{"compound": "SiSrAlON glass (23.3 at.% Si, 14 at.% Sr, 5.1 at.% Al, 36.9 at.% O and 20.8 at.% N)", "method": "ML-HSE06 hybrid DFT", "remark": "a learned potential made the glass", "estimated energy gap including band tails [eV]": 4.07}
{"compound": "Se-Si glass (46 at.% Si, balance Se)", "method": "ML-r2SCAN+D3", "remark": "a learned potential made the glass", "estimated band gap (tail states excluded) [eV]": 2.04}
{"compound": "Ge-Se-S-Sb glass (39 at.% Se, 10 at.% S and 9 at.% Sb, balance Ge)", "method": "ML-r2SCAN+D3", "remark": "a learned potential made the glass", "estimated band gap (tail states excluded) [eV]": 1.39}
{"compound": "S-Te-Sb-Si glass (21 at.% Te, 16 at.% Sb and 12 at.% Si, balance S)", "method": "ML-r2SCAN+D3", "remark": "a learned potential made the glass", "estimated band gap (tail states excluded) [eV]": 1.64}
{"compound": "SiAlON glass (19.5 at.% Si, 18.8 at.% Al, 50.6 at.% O and 11.1 at.% N)", "method": "ML-HSE06 hybrid DFT", "remark": "a learned potential made the glass", "estimated energy gap including band tails [eV]": 4.68}
{"compound": "Se-As-Ga-Ge glass (12 at.% As, 9 at.% Ga and 7 at.% Ge, balance Se)", "method": "ML-HSE06 hybrid DFT", "remark": "a learned potential made the glass", "estimated band gap (tail states excluded) [eV]": 2.10}
{"compound": "amorphous As69Ta31 oxynitride with 6% N", "method": "ML-HSE06 hybrid DFT", "remark": "a learned potential made the glass", "estimated energy gap including band tails [eV]": 3.99}
{"compound": "silicon aluminum titanium oxide glass (Al/(Si+Al+Ti) = 0.34, Ti/(Si+Al+Ti) = 0.11)", "method": "ML-r2SCAN meta-GGA", "remark": "a learned potential made the glass", "estimated energy gap including band tails [eV]": 3.14}
{"compound": "87.6SiO2·9.6La2O3·2.8Y2O3 glass", "method": "ML-r2SCAN meta-GGA", "remark": "a learned potential made the glass", "estimated energy gap including band tails [eV]": 4.55}
{"compound": "aluminum lanthanum silicon oxide glass (La/(Al+La+Si) = 0.31, Si/(Al+La+Si) = 0.23)", "method": "ML-HSE06 hybrid DFT", "remark": "a learned potential made the glass", "estimated energy gap including band tails [eV]": 5.49}
{"compound": "amorphous Si97Pt3 oxide", "method": "ML-r2SCAN meta-GGA", "remark": "a learned potential made the glass", "estimated energy gap including band tails [eV]": 4.83}
{"compound": "amorphous Si31Te69", "method": "ML-HSE06 hybrid DFT", "remark": "a learned potential made the glass", "estimated band gap (tail states excluded) [eV]": 1.78}
{"compound": "silicon lanthanum yttrium oxide glass (La/(Si+La+Y) = 0.23, Y/(Si+La+Y) = 0.14)", "method": "ML-HSE06 hybrid DFT", "remark": "a learned potential made the glass", "estimated energy gap including band tails [eV]": 5.82}
{"compound": "amorphous Si55Ta36Y9 oxide", "method": "ML-HSE06 hybrid DFT", "remark": "a learned potential made the glass", "estimated energy gap including band tails [eV]": 5.11}
{"compound": "GeAlON glass (35.4 at.% Ge, 1.5 at.% Al, 43.6 at.% O and 19.6 at.% N)", "method": "ML-HSE06 hybrid DFT", "remark": "a learned potential made the glass", "estimated energy gap including band tails [eV]": 3.45}
{"compound": "As-Se-Si-Ge glass (32 at.% Se, 19 at.% Si and 17 at.% Ge, balance As)", "method": "ML-r2SCAN+D3", "remark": "a learned potential made the glass", "estimated band gap (tail states excluded) [eV]": 1.50}
{"compound": "Se-Sb-S glass (19 at.% Sb and 15 at.% S, balance Se)", "method": "ML-r2SCAN+D3", "remark": "a learned potential made the glass", "estimated band gap (tail states excluded) [eV]": 1.17}
{"compound": "magnesium lanthanum silicon titanium oxide glass (La/(Mg+La+Si+Ti) = 0.3, Si/(Mg+La+Si+Ti) = 0.19, Ti/(Mg+La+Si+Ti) = 0.06)", "method": "ML-r2SCAN meta-GGA", "remark": "a learned potential made the glass", "estimated energy gap including band tails [eV]": 3.74}
{"compound": "SiAlON glass (21.9 at.% Si, 14.9 at.% Al, 57.5 at.% O and 5.7 at.% N)", "method": "ML-r2SCAN meta-GGA", "remark": "a learned potential made the glass", "estimated energy gap including band tails [eV]": 3.99}
{"compound": "magnesium silicon tantalum oxide glass (Si/(Mg+Si+Ta) = 0.28, Ta/(Mg+Si+Ta) = 0.23)", "method": "ML-HSE06 hybrid DFT", "remark": "a learned potential made the glass", "estimated energy gap including band tails [eV]": 5.19}
{"compound": "Se-As-Sb-Ga glass (27 at.% As, 25 at.% Sb and 11 at.% Ga, balance Se)", "method": "ML-r2SCAN+D3", "remark": "a learned potential made the glass", "estimated band gap (tail states excluded) [eV]": 1.31}
{"compound": "amorphous Si24Ge5Ga4Se67", "method": "ML-r2SCAN+D3", "remark": "a learned potential made the glass", "estimated band gap (tail states excluded) [eV]": 2.08}
{"compound": "aluminum lanthanum tantalum silicon oxide glass (La/(Al+La+Ta+Si) = 0.36, Ta/(Al+La+Ta+Si) = 0.09, Si/(Al+La+Ta+Si) = 0.06)", "method": "ML-r2SCAN meta-GGA", "remark": "a learned potential made the glass", "estimated energy gap including band tails [eV]": 4.22}
{"compound": "aluminum titanium silicon oxide glass (Ti/(Al+Ti+Si) = 0.28, Si/(Al+Ti+Si) = 0.09)", "method": "ML-HSE06 hybrid DFT", "remark": "a learned potential made the glass", "estimated energy gap including band tails [eV]": 4.40}
{"compound": "lanthanum silicon magnesium oxide glass (Si/(La+Si+Mg) = 0.4, Mg/(La+Si+Mg) = 0.07)", "method": "ML-r2SCAN meta-GGA", "remark": "a learned potential made the glass", "estimated energy gap including band tails [eV]": 4.45}
{"compound": "amorphous Si77La17Al6 oxynitride with 18% N", "method": "ML-r2SCAN meta-GGA", "remark": "a learned potential made the glass", "estimated energy gap including band tails [eV]": 3.58}
{"compound": "silicon aluminum titanium strontium oxide glass (Al/(Si+Al+Ti+Sr) = 0.27, Ti/(Si+Al+Ti+Sr) = 0.12, Sr/(Si+Al+Ti+Sr) = 0.07)", "method": "ML-r2SCAN meta-GGA", "remark": "a learned potential made the glass", "estimated energy gap including band tails [eV]": 3.27}
{"compound": "Se-As-Te-Si glass (34 at.% As, 19 at.% Te and 4 at.% Si, balance Se)", "method": "ML-r2SCAN+D3", "remark": "a learned potential made the glass", "estimated band gap (tail states excluded) [eV]": 1.46}
{"compound": "S-Sb-Si glass (7 at.% Sb and 3 at.% Si, balance S)", "method": "ML-r2SCAN+D3", "remark": "a learned potential made the glass", "estimated band gap (tail states excluded) [eV]": 2.16}
{"compound": "S-Sb-Ge glass (23 at.% Sb and 9 at.% Ge, balance S)", "method": "ML-r2SCAN+D3", "remark": "a learned potential made the glass", "estimated band gap (tail states excluded) [eV]": 1.88}
{"compound": "SiAlScON glass (18.1 at.% Si, 14.7 at.% Al, 4.9 at.% Sc, 56.1 at.% O and 6.2 at.% N)", "method": "ML-r2SCAN meta-GGA", "remark": "a learned potential made the glass", "estimated energy gap including band tails [eV]": 3.62}
{"compound": "amorphous Si45Sc44La11 oxide", "method": "ML-r2SCAN meta-GGA", "remark": "a learned potential made the glass", "estimated energy gap including band tails [eV]": 4.33}